# Output of a DFT surrogate for known or invented materials

Compound, Space group, System, Functional, Remark, Result
HfAlVGe3Ru, #139, -, ML-DFT (r2SCAN), -, spectral width of the hyperbolic regime 0.000 eV
Ba2GaAsO6, #12, -, ML-r²SCAN shifted to the HSE06 gap, -, RI at 589 nm 2.03
Rb2LiNbS4, #70, -, ML-r²SCAN+rVV10, -, vibrational Helmholtz free energy at 100 K 29.2 meV/atom
Sr5Pd2Bi5, #12, -, ML-r²SCAN+rVV10, -, minimum Drude plasma frequency over polarization directions 1.30 eV
YbZn2MoIr5, #79, -, ML-DFT (r2SCAN), "probably metallic, and in good metals electrons carry most of the heat", κ_min 0.84 W/m·K
LaGa7B5C, #55, -, ML-DFT (r2SCAN), -, ε2 at 1 eV excluding the intraband (Drude) term 23.7
LaBO3(101)/hexagonal BN(0001) interface, -, -, ML-r²SCAN+rVV10 with HSE06 band edges, -, ΔEc (LaBO3 relative to BN) 1.32 eV
Nb4Co4Si7, Cmm2, -, ML-DFT (r2SCAN), -, binding energy per atom relative to free atoms (SOC included) 5.69 eV per atom
TmAu, Cmcm, -, ML-DFT (r2SCAN), 4f levels left out, predicted Eg (with SOC) 0.00 eV
Ni2Pt3Zn, #123, -, ML-DFT (r2SCAN), "probably metallic, and in good metals electrons carry most of the heat", κ_min 0.91 W/m·K
Ag2MgTiTe4(100) surface, #82, -, ML-r²SCAN+rVV10, -, filled surface-state position with respect to the VB maximum 0.222 eV
La8ScCo3Sn4, #164, -, ML-DFT (r2SCAN), -, spontaneous magnetization 0.019 T
Ti7SiO12, #142, -, ML-r²SCAN+U, -, Poisson's ratio 0.323
Ca3PtZn, #11, -, ML-DFT (r2SCAN), -, absorption cross section per unit volume of a small sphere in water from 700 to 1350 nm 6.77 μm²/μm³
KH2SeI, #51, -, ML-DFT (r2SCAN), -, r2SCAN Eg w/o SOC 4.16 eV
Mo2NbPt9, #123, -, ML-DFT (r2SCAN), -, lowest Drude plasma frequency 2.53 eV
Zn(NSe3)2, #14, -, ML-r²SCAN+rVV10, -, first-order pressure coefficient of the electronic gap -142 meV/GPa
a-Hf0.66Ti0.26Si0.08O2, -, -, ML-r²SCAN+rVV10, a learned potential made the glass, average coordination number of the cations 6.03
C2H12F6N2O6Bi2U2, P-1, -, ML-r²SCAN+rVV10, -, elastic tensor component C13 31 GPa
Y6Rh5Zn, Cmmm, -, ML-DFT (r2SCAN), -, Poisson's ratio 0.347
Mg4Pt2Sn3, #12, -, ML-DFT (r2SCAN), -, elastic tensor component C11 111 GPa
H7C9N2O, #99, -, ML-r²SCAN with spin–orbit coupling, -, conduction-electron spin splitting 0.0 meV
CaIrF6(10-11) surface, #148, -, ML-DFT (r2SCAN), -, filled surface-state position with respect to the VB maximum 0.230 eV
perovskite NaOsO3, -, at 300 K, ML-DFT (r2SCAN), -, percentage contribution of four-phonon processes to the scattering of heat-carrying phonons 8.6